Estimated by a model fitted to DFT

B on Y's site next to interstitial Cu in cubic Y2O3 in Ia-3 was studied in ML-HSE06 (remark: shallow levels aren't counted), where its transition level above valence band (-1/-2) equals 5.35 eV.

Within ML-predicted HSE06, the sodium–vacancy complex (NaSi–VSi) in β-trisilicon tetranitride (remark: shallow levels aren't counted) is found to have a transition level above valence band (+1/0) of 0.71 eV.

The zirconium–potassium complex (Zr_Al–Kᵢ) in aluminium nitride was studied in estimated HSE06 (remark: shallow levels aren't counted), where its transition level above valence band (+1/0) equals 4.45 eV.

N on O's site next to interstitial Co in rutile GeO2 in P42/mnm was studied in estimated HSE06 (remark: shallow levels aren't counted), where its transition level above valence band (+3/+2) equals 0.27 eV.

Within surrogate HSE06, Lu on Hf's site next to Sn on Hf's site in monoclinic HfO2 in P21/c (remark: shallow levels aren't counted) is found to have a transition level above valence band (+1/0) of 0.24 eV.

Within ML-HSE06, N on O's site next to Te on O's site in β-Ga2O3 in C2/m (remark: shallow levels aren't counted) is found to have a transition level above valence band (+1/-1) of 2.61 eV.

Be on Hf's site next to P on Hf's site in HfSiO4 in I41/amd was studied in ML-estimated HSE06 (remark: shallow levels aren't counted), where its transition level above valence band (+1/0) equals 1.15 eV.

Within estimated HSE06, the carbon–nitrogen complex (Cᵢ–Nᵢ) in gallium mononitride (remark: shallow levels aren't counted) is found to have a transition level above valence band (+2/+1) of 0.74 eV.

Within estimated HSE06, the beryllium–niobium complex (BeSi–NbSi) in quartz (silicon(IV) oxide) in P3₂21, #154 (remark: shallow levels aren't counted) is found to have a transition level above valence band (-1/-2) of 6.81 eV.

Within surrogate HSE06, the magnesium–zirconium complex (MgTi–ZrTi) in anatase (titanium(IV) oxide) (remark: shallow levels aren't counted) is found to have a transition level above valence band (+2/+1) of 0.54 eV.

The cobalt–cobalt complex (Coᵢ–Coᵢ) in elemental silicon was studied in ML-predicted HSE06 (remark: shallow levels aren't counted), where its transition level above valence band (+1/0) equals 0.77 eV.

Within estimated HSE06, the barium–beryllium complex (BaAl–BeLa) in rhombohedral lanthanum aluminium oxide (remark: shallow levels aren't counted) is found to have a transition level above valence band (0/-1) of 1.5 eV.